Estimates, from a fitted model

Columns: ML-estimated formation enthalpy [eV/atom]; ML-estimated linear thermal expansion coefficient [10⁻⁶/K]; ML-estimated Debye θ [K]
CeB (Fm-3m) = -0.48, 6.8, 310
FeSb = -0.08, 15.3, 320
Gd0.9Bi0.1CoO2.968 = -2.51, 9.4, 450
IAsC (R3m, rhombohedral) = 0.75, 26.4, 130
SrVHO4 = -2.52, 12.7, 380
Ca3C2I8Br6 = -0.86, 28.2, 110
MnH4 = 0.01, 19.9, 540
TmSb2 = -0.77, 13.5, 220
Zr6Al23 = -0.44, 13.7, 520
DySe = -2.08, 13.2, 220
Fe7Pt = -0.06, 10.7, 380
Cs2MoSe4 = -0.95, 31.0, 120
PbNa2Se2 = -0.92, 26.7, 190
Ga2Ni = -0.34, 14.4, 340
Cs2AgInI6 = -1.06, 30.4, 110
LiSe3 = -0.49, 29.6, 200